Machine-learning estimates for known or invented materials.

Calculations on amorphous (Ta2O5)0.714(La2O3)0.19(SiO2)0.095 with ML-r2SCAN+rVV10 (remark: a learned potential made the glass) yield a formation energy of -3.19 eV/atom.
With ML-r2SCAN+rVV10, we obtain for amorphous (ZrO2)0.58(SrO)0.33(HfO2)0.09 (remark: a learned potential made the glass) a formation energy of -3.57 eV/atom.
With ML-r²SCAN, we obtain for amorphous Mo71Ni29 (remark: a learned potential made the glass) a formation energy of 0.23 eV/atom.
Calculations on amorphous Ag44Si23Te27Se6 with ML-r2SCAN+rVV10 (remark: a learned potential made the glass) yield a formation energy of 0.08 eV/atom.
Calculations on amorphous Sn3Ge24Se73 with ML-r2SCAN+rVV10 (remark: a learned potential made the glass) yield a formation energy of -0.16 eV/atom.
Calculations on amorphous (HfO2)0.671(Al2O3)0.156(SiO2)0.173 with ML-r2SCAN+rVV10 (remark: a learned potential made the glass) yield a formation energy of -3.48 eV/atom.
Calculations on amorphous (Al2O3)0.399(TiO2)0.601 with ML-r2SCAN+rVV10 (remark: a learned potential made the glass) yield a formation energy of -3.26 eV/atom.
With ML-r2SCAN+rVV10, we obtain for amorphous La85Ti15 oxide (remark: a learned potential made the glass) a formation energy of -3.67 eV/atom.